Machine-learning estimates for real and hypothetical materials (not first-principles results).

1. lithium barium scandium fluoride LiBaScF6 in P-31c, No. 163: ML-HSE06 estimated electronic band gap 9.48 eV